Estimates for ideal, clean interfaces

ML-predicted r2SCAN+rVV10 run on Cmc21 MoP2(111) on Pmmn Cu3Al(100) finished: work of separation per unit area = 2.6 J/m^2